Surrogate-model predictions

crystal	method	remark	result
PtTe (0001) on top of Pt (110)	ML-predicted r2SCAN+rVV10	-	work of interfacial separation 2.2 J m⁻²
Fd-3m LaRh2(111) on Pm-3m NiAl(111)	ML-predicted r2SCAN+rVV10	-	work of interfacial separation 3.3 J m⁻²
LuMg (110) on top of LaNi₂ (111)	ML-predicted r2SCAN+rVV10	-	work of interfacial separation 2.2 J m⁻²
LaNbO₄ (221̄) on top of RbTmO₂ (101̄4)	ML-predicted r2SCAN+rVV10	-	work of interfacial separation 1.1 J m⁻²
NbFeSb (110) on top of BaZnO₂ (011̄2)	ML-predicted r2SCAN+rVV10	-	work of interfacial separation 2 J m⁻²
P63/m Ti3Se4(10-10) on Fm-3m Cs2PtCl6(110)	ML-predicted r2SCAN+rVV10	this method failed a lab check: work of separation	work of interfacial separation 1.2 J m⁻²
P4/mmm MnPd(001) on Pm-3m TmTl(100)	ML-predicted r2SCAN+rVV10	-	work of interfacial separation 2.7 J m⁻²
MoB₂ (101̄1) on top of TiS₂ (0001)	ML-predicted r2SCAN+rVV10	this method failed a lab check: work of separation	work of interfacial separation 2 J m⁻²
Ti₅Si₄ (001) on top of Pt₅Se₄ (001)	ML-predicted r2SCAN+rVV10	-	work of interfacial separation 2.6 J m⁻²
film of Rh (001) on Ga-terminated Ti₂GaC (0001) (211 MAX structure)	ML-predicted r2SCAN+rVV10	this method has passed no lab check, and failed one on pairs that react	work of separation (WoS) 5 J m⁻²
TiSi₂ (010) [Fddd] on top of FePt (101)	ML-predicted r2SCAN+rVV10	-	work of interfacial separation 3.4 J m⁻²
PdTe₂ (0001) on top of GaAs (111)A	ML-predicted r2SCAN+rVV10	this method failed a lab check: work of separation	work of interfacial separation 0.7 J m⁻²